Estimates, from a fitted model

Columns: ML-estimated fundamental gap [electronvolts]; ML-estimated dielectric constant ε_∞; ML-estimated Debye θ [K]
Ga0.1B0.9N: 5.3 3.95 1100
InP<sub>0.88</sub>Sb<sub>0.12</sub>: 1.1 10.3 280
Bi8Se3S9 (P-1): 0.9 14.7 180
Cs<sub>2</sub>TeI<sub>2</sub>F<sub>4</sub>: 2.2 3.40 120
SrCaZnP2: 1.7 8.0 350
AlAs<sub>0.96</sub>N<sub>0.04</sub>: 2.0 8.2 390
cubic Fe<sub>0.15</sub>Co<sub>0.85</sub>O (No. 225): 2.9 5.2 490
CuIn<sub>0.4</sub>Al<sub>0.6</sub>Se<sub>2</sub>: 1.8 6.8 250
Mg0.28Ga1.72O3: 5.1 3.37 550
Cs<sub>2</sub>AgBiI<sub>0.84</sub>Br<sub>5.16</sub>: 2.2 4.80 130
Ge2CN2O2: 4.5 3.10 330
Y<sub>3</sub>Ge<sub>2</sub>Pd<sub>2</sub>S<sub>6</sub>Cl<sub>9</sub>: 2.2 4.42 220
Lu3ReO8: 1.9 4.83 370
MgLi2SnS4: 3.2 4.16 320
H<sub>2</sub>TeWO<sub>6</sub>: 3.9 3.94 280
Eu<sub>6</sub>Mn<sub>3</sub>Si<sub>8</sub>S<sub>18</sub>O<sub>7</sub>: 2.7 4.19 290